# Properties predicted by machine learning for known or invented materials (not first-principles results)

HfTi$_{2}$Ni$_{4}$Ge$_{2}$Sb (Imm2, No. 44), (100)-oriented surface | ML-PBEsol | surface energy 1.99 J/m²
Os(0001) coating on Cu$_{2}$O(111) (cuprite structure) | ML-r2SCAN+rVV10 with HSE06 band edges | n-type barrier height 1.08 eV
Fm-3m Al(110) on I41/a CaMoO4(001) | ML-r2SCAN+rVV10 with HSE06 band edges (remark: this method failed a lab check) | n-type barrier height 0.34 eV
Mg$_{3}$Pt$_{2}$Ba intermetallic (P4/mmm, No. 123) | ML-r2SCAN | r2SCAN plasma frequency 4.41 eV
Hf5Sn4 (P41212) | ML-r2SCAN, quasi-harmonic to first order | mean linear thermal expansion coefficient at 300 K from r2SCAN 9.1 ppm/°C
melt-quenched amorphous O$_{76}$H$_{24}$ (ρ = 2.215 g/cm³) | ML-r2SCAN+rVV10 (remark: a learned potential made the glass) | per-atom formation energy -0.75 eV atom⁻¹
Ba$_{5}$Ge$_{3}$ (barium germanide) (P6$_{3}$/mcm, No. 193) | ML-r2SCAN+rVV10 | shear elastic modulus 13.0 GPa
largely disordered Au3Al on amorphous ZrO2 with 2 O/nm² between them | ML-r2SCAN (remark: a learned potential made the glass; this method failed a lab check) | effective work function 4.57 eV
Bi$_{2}$S$_{3}$ (bismuth sulfide) (R$\bar{3}$m, No. 166), Br$_\text{S}$ center, in the growth regime where the defect forms most readily | ML-r2SCAN+rVV10 with HSE06 band edges (remark: further charges may be stable) | ΔH$_{f}$ (E$_{F}$ = E$_{VBM}$ + E$_{g}$/2) -0.16 eV
K$_{2}$MnF$_{6}$ (potassium manganese fluoride) (P$\bar{3}$m1, No. 164) | ML-r2SCAN | static k value 6.44
Cu$_{3}$Au(111) coating on HfGeO$_{4}$(112) (scheelite structure) | ML-r2SCAN+rVV10 with HSE06 band edges | n-type barrier height 3.06 eV
SnF$_{4}$(001)/ScAlN$_{2}$(010) [wurtzite (10-10)] heterojunction, coincidence cell 2 | ML-r2SCAN+rVV10 with HSE06 band edges | VBO (SnF$_{4}$ relative to ScAlN$_{2}$) -4.52 eV
SrCN$_{2}$(01$\bar{1}$2)/CuInTe$_{2}$(110) heterojunction, coincidence cell 2 | ML-r2SCAN+rVV10 with HSE06 band edges | VBO (SrCN$_{2}$ relative to CuInTe$_{2}$) -1.81 eV
Ga$_{4}$GeO$_{8}$(001) covered by Pt$_{5}$Se$_{4}$(001), coincidence cell 2 | ML-r2SCAN+rVV10 with HSE06 band edges (remark: this method failed a lab check) | n-type barrier height 1.08 eV
CsCr3Se4 (P6/mmm) | ML-r2SCAN | ħω_p 1.67 eV
Hf(10$\bar{1}$0) deposited on Co$_{2}$FeAl(110) | ML-r2SCAN+rVV10 (remark: this method failed a lab check) | interfacial work of separation 4.23 J/m²
crystalline NbTi on amorphous HfO2 | ML-r2SCAN (remark: a learned potential made the glass; this method failed a lab check) | effective work function 3.68 eV
single-layer ZrSe$_{2}$ in contact with Ti(0001) | ML-r2SCAN+rVV10 with HSE06 band edges (remark: this method failed a lab check) | n-type barrier height 0.43 eV
monolayer MoTe2 on RuAl(110) | ML-r2SCAN+rVV10 | work of adhesion W$_{adh}$ for rigid separation 1.53 J/m²
MnYO2 (R-3m), (01-12) surface | ML-r2SCAN | surface energy 0.84 J/m²
Li$_{2}$TaNbO$_{4}$ (lithium tantalum niobium oxide) (P$\bar{6}$m2, No. 187) | ML-r2SCAN | enthalpy of formation -2.60 eV atom⁻¹
Rb$_{9}$Ti$_{3}$Ag$_{3}$H$_{2}$O$_{6}$F$_{14}$ (Cm, No. 8) | ML-r2SCAN+rVV10 | shear elastic modulus 17.3 GPa
crystalline Nb3Ta on amorphous HfSiO4 | ML-r2SCAN (remark: a learned potential made the glass) | work of adhesion W$_{ad}$ for rigid separation 2.30 J/m²
InAlP (In content 6.25%)/Al$_{0.5}$Ga$_{0.5}$As$_{0.5}$P$_{0.5}$ heterostructure, strained to GaAs (110) | ML-HSE06 + spin-orbit coupling (remark: this method failed a lab check) | CBO (Al$_{0.5}$Ga$_{0.5}$As$_{0.5}$P$_{0.5}$ relative to In$_{0.0625}$Al$_{0.9375}$P) 0.35 eV